Ca2SmAl9 (space group R-3m)
functional: ML-r2SCAN
avg. Im ε$_{inter}$ for λ from 800 to 2500 nm: 62.9

LiAuAs (space group F$\bar{4}$3m, cubic)
functional: ML-r2SCAN
avg. Im ε$_{inter}$ for λ from 800 to 2500 nm: 10.9

Y$_4$Th$_2$Sc$_4$SbTe$_4$As (space group P2/m, monoclinic)
functional: ML-r2SCAN+rVV10
avg. Im ε$_{inter}$ for λ from 800 to 2500 nm: 23.5

Ba4CaCl3N6 (space group Im-3m)
functional: ML-r2SCAN
avg. Im ε$_{inter}$ for λ from 800 to 2500 nm: 2.1

AgRh$_2$Si$_2$ (space group I4/mmm, tetragonal)
functional: ML-r2SCAN
avg. Im ε$_{inter}$ for λ from 800 to 2500 nm: 17.8

ordered Hf$_{0.25}$Zr$_{0.75}$Cu (space group Cm, monoclinic)
functional: ML-r2SCAN
avg. Im ε$_{inter}$ for λ from 800 to 2500 nm: 50.6

Y$_3$Zn$_2$Al$_4$ (space group C2/m, monoclinic)
functional: ML-r2SCAN
avg. Im ε$_{inter}$ for λ from 800 to 2500 nm: 23.7

Lu$_3$Ir$_2$CuZnAl$_2$ (space group Amm2, orthorhombic)
functional: ML-r2SCAN
avg. Im ε$_{inter}$ for λ from 800 to 2500 nm: 45.5